formula & symmetry & method & interband ε2 (0.5 eV) \\
\hline
Zn8Cr3Cu4Mo & No. 194 & ML-r2SCAN & 60 \\
Ta7NdN8 & Fm-3m & ML-r2SCAN & 122 \\